Task: estimate the ML-r²SCAN result for a (001)-oriented surface of zinc silicon diphosphide [P21].
Answer: surface energy 0.89 J/m2